Estimates for ideal, clean interfaces

Within surrogate r²SCAN+rVV10, γ-Ni(111) on top of cubic PbS(100) (remark: this method failed a lab check: work of separation) is found to have a work of separation of 2.01 J/m².
hcp Er(0001) on top of hexagonal MnTe(0001) was studied in surrogate r²SCAN+rVV10 (remark: this method failed a lab check: work of separation), where its work of separation equals 1.81 J/m².
hexagonal Mo2GaC(10-10) on top of MgCu2-type ZrW2(110) was studied in surrogate r²SCAN+rVV10, where its work of separation equals 3.93 J/m².
Within surrogate r²SCAN+rVV10, R-3 La4Ti3O12(10-14) on F-43m ZnS(100) is found to have a work of separation of 1.26 J/m².
Within surrogate r²SCAN+rVV10, I4/mmm La2BiO2(103) on P63/mmc Ru(0001) is found to have a work of separation of 2.11 J/m².
L12 ScRh3(100) on top of β-Co(100) was studied in surrogate r²SCAN+rVV10, where its work of separation equals 4.45 J/m².
orthorhombic SrSn(001) on top of monoclinic Cu2SiSe3(010) was studied in surrogate r²SCAN+rVV10 (remark: this method failed a lab check: work of separation), where its work of separation equals 0.98 J/m².
full-Heusler Co2MnSn(111) on top of trigonal SiO2(10-10) was studied in surrogate r²SCAN+rVV10 (remark: this method failed a lab check: work of separation), where its work of separation equals 2.69 J/m².